Surrogate-model predictions

P6/mmm ScB2(10-11) on I41/amd GdVO4(110) by ML-predicted r²SCAN+rVV10 (remark: this method failed a lab check: work of separation) => work of interfacial separation 1.71 J/m2
cubic LaSe(100)/cubic TiRu(110) interface by ML-predicted r²SCAN+rVV10 => work of interfacial separation 2.33 J/m2
Pm-3m ScRh3(100) on Pca21 PtGeSe(010) by ML-predicted r²SCAN+rVV10 (remark: this method failed a lab check: work of separation) => work of interfacial separation 2.58 J/m2
Pm-3m ScAl3(100) on Fm-3m NaBr(100) by ML-predicted r²SCAN+rVV10 (remark: this method failed a lab check: work of separation) => work of interfacial separation 0.72 J/m2